Source of all values: a machine-learned model estimating the named method's output, not calculations or measurements. Some random noise has been added.

Within the surrogate r2SCAN approximation, the dopant segregation energy (positive if the dopant prefers the semiconductor interior to every interface site) for interstitial Ag at the plane of contact between ZrB12 and Si(110) (remark: an idealized interface) takes the value about -1.4 eV.
At the surrogate HSE06 level, the binding energy (separated minus paired, all defects neutral) for the 1NN complex of a vacant O site with substitutional As on the O site in rhombohedral LaAlO3 is about 3.9 eV.
Surrogate HSE06 neutral-pair binding energy (positive when the pair is more stable than its separate neutral parts) for Ag at an interstitial site captured by the V_Si defect in β-Si3N4: 6.29 eV.
For a system consisting of the SC2V cluster in Ge (Fd-3m), the surrogate HSE06 total neutral-cluster binding energy is 3.0 eV.
Surrogate HSE06 puts the neutral-pair binding energy for an interstitial Al atom paired with a single S atom replacing O at nearest-neighbour distance in In2O3 (Ia-3) at 0.2 eV.
For the work of adhesion (energy per area to part the interface into relaxed surfaces, leaving the impurity where the energy is lower) of TiN(001) on TiSi(210) (FeB structure) with Mg at 7.2 atoms per nm² trapped beneath the film (remark: not checked against measurements), surrogate r2SCAN yields 0.8 J/m2.
Result for the Be2NV complex in Ge (Fd-3m) (remark: all defects neutral), surrogate HSE06 level, total cluster binding energy: 2.8 eV.
For Ge with Se substituting for Ge sitting right next to Al on the Ge sublattice (remark: all defects neutral), surrogate HSE06 gives the pair binding energy as 1.87 eV.
For a system consisting of Cu at a site normally held by In and substitutional Sb on the In site in adjacent positions in the InGaAs2 lattice, the surrogate HSE06 pair binding energy (energy of the isolated neutral defects minus that of the neutral pair) is 1.1 eV.
The surrogate HSE06 functional places the interstitial detachment energy (cost of moving the added interstitial far from the cluster, all species neutral) for one N atom in an interstitial position trapped by a vacancy decorated with two B on adjacent substitutional sites in silicon at about 3.2 eV.
System: the Mo(110)/Ta3N5(110) (pseudobrookite structure) boundary decorated with 3.6e14 O atoms per square centimetre (remark: this method failed its lab check); functional: surrogate r2SCAN+rVV10; relaxed work of separation: 1.8 J/m2.
For reference, the surrogate r2SCAN segregation energy per atom (most stable interface position minus a position inside the semiconductor) for the PdGa5 (relaxed from COD 1522867)/Si(110) interface with an interstitial O atom (remark: an idealized interface) is about -0.6 eV.
Based on surrogate HSE06, the pair dissociation energy (energy needed to split the neutral pair into isolated neutral defects) for substitutional Ru on the Ga site and one Zn atom in an interstitial position on neighbouring sites in In0.5Ga0.5As, with In and Ga in alternate (001) planes (the real alloy is mostly random) is estimated at about 0.7 eV.
Question: For a layer of Cu(111) on a substrate of Sr-ended cubic perovskite-type SrMoO3(001) with an amount of H equivalent to 0.13 ML sandwiched between them (remark: this method has passed no lab check, and failed one on pairs that react), what is the work of separation (relaxed separated slabs minus the joined interface, per unit area, with the impurity on its preferred side) in surrogate r2SCAN+rVV10? Answer: 1.1 J/m².
Evaluating the work of separation (relaxed, with the impurity staying on whichever surface gives the lower energy) for La2SiO5(100) (X1 oxyorthosilicate structure) coated with Sb(0001), with F at an areal density of 6.7 nm^-2 at the boundary (remark: not checked against measurements) with surrogate r2SCAN gives 0.9 J/m2.
Evaluating the interfacial segregation energy for interstitial Co at the junction of V3Pt and Si(111) (remark: an idealized interface) with surrogate r2SCAN gives -1.76 eV.
Estimated neutral-pair binding energy for one Ni atom in place of a host Zn atom paired with a vacancy on the Zn sublattice at nearest-neighbour distance in ZnTe (F-43m) (surrogate HSE06): about 1.6 eV.
